Surrogate-model predictions

ML-predicted r2SCAN+rVV10 predicts that Nb3Sn(111) on HfSe2(0001) (remark: this method failed a lab check: work of separation) has a separation work of 1.37 J/m^2.
ML-predicted r2SCAN+rVV10 predicts that Nb3Au(111) on PdCu3(100) has a separation work of 3.64 J/m^2.
ML-predicted r2SCAN+rVV10 gives Nb2B3(111) on WSi2(110) a separation work of 3.59 J/m^2.
ML-predicted r2SCAN+rVV10 gives Pm-3m HoTl(110) on Pnma Pt3Ge2(100) a separation work of 3.31 J/m^2.
ML-predicted r2SCAN+rVV10 predicts that Bi2Ir2O7(110) on FeCo(110) has a separation work of 3.01 J/m^2.
ML-predicted r2SCAN+rVV10 predicts that V(110)/ZrSiO4(100) (remark: this method failed a lab check: a work of adhesion's change between two substrates) has an ideal work of separation (W_sep) of 1.82 J/m^2.
ML-predicted r2SCAN+rVV10 gives Si2N2O(100) on Ba2PbO4(110) a separation work of 3.33 J/m^2.
ML-predicted r2SCAN+rVV10 predicts that I4/mcm Mo5Si3(100) on Pm-3m Ni3Si(100) has a separation work of 5.23 J/m^2.